Machine-learning estimates for real and hypothetical materials (not simulated directly).

ML-DFT-r2SCAN run on monoclinic Ge4O3Pb4S2Se3 (Cc, no. 9) finished: predicted band gap volume deformation potential = 1.84 eV
ML-r²SCAN+rVV10 and r²SCAN run on triclinic As3In4S15Sb3 (P1, no. 1) finished: ω_LO,max = 397 cm⁻¹
ML-DFT-r2SCAN run on monoclinic ordered SrNiTe0.5Se1.5 (P21/c, no. 14) finished: magnetic polarization J = 0.005 T
ML-DFT-r2SCAN run on monoclinic Bi2O22PbWZr7 (C2/m, no. 12) finished: E_coh per atom = 6.49 eV atom⁻¹
ML-r²SCAN and PBEsol+U run on CuMg2InSe4 (I-42m) finished: maximum thickness-mode electromechanical coupling coefficient k_t² = 0.65 %
ML-DFT-r2SCAN run on trigonal Mn8Nb3Ru (P3m1, no. 156) finished: maximum plasma frequency = 1.24 eV
ML-HSE06 with spin–orbit coupling run on Ge0.6875Si0.3125/Ge0.15625Si0.84375 on a (110) Si0.4375Ge0.5625 substrate finished: predicted E_g(first layer) = 0.87 eV
ML-r²SCAN+rVV10 run on Im-3m Mo(110) on P63/mmc MoTe2(0001) finished: d_min (film–substrate) = 2.73 Å